Surrogate-model predictions

ML-predicted r2SCAN+rVV10 predicts that TiSe(10-10)/Y3Ge5(010) has a work of separation of 1.17 J/m².

ML-predicted r2SCAN+rVV10 predicts that P4/mmm CuAu(101) on R3m GeTe(11-20) (remark: this method failed a lab check: work of separation) has a work of separation of 1.39 J/m².